Surrogate-model predictions

| Formula | Symmetry | Case | Method | Remark | Result |
|---|---|---|---|---|---|
| baddeleyite-type HfO2 | - | lanthanum substitutional on hafnium adjacent to interstitial chromium | ML-predicted hybrid DFT (HSE06) | shallow levels aren't counted | double acceptor level (−2/−1) below E_c 0.61 eV |
| InGaZnO4 | P2/m | lithium substitutional on zinc adjacent to a tellurium substitutional on oxygen, modeled as an ordered alloy | estimated hybrid DFT (HSE06) | shallow levels aren't counted | transition level (+3/+4) below E_c 2.69 eV |
| bixbyite In2O3 | Ia-3 | boron substitutional on indium adjacent to a carbon substitutional on oxygen | ML-hybrid DFT (HSE06) | shallow levels aren't counted | transition level (+2/+4) below E_c 0.25 eV |
| rutile SnO2 | P4_2/mnm | arsenic substitutional on oxygen adjacent to a chlorine substitutional on oxygen | ML-hybrid DFT (HSE06) | shallow levels aren't counted | transition level (+2/+4) below E_c 1.76 eV |
| HfZrO4 | Pc | beryllium substitutional on zirconium adjacent to a sulfur substitutional on oxygen, modeled as an ordered alloy | ML-predicted hybrid DFT (HSE06) | shallow levels aren't counted | transition level (+4/+6) below E_c 4.79 eV |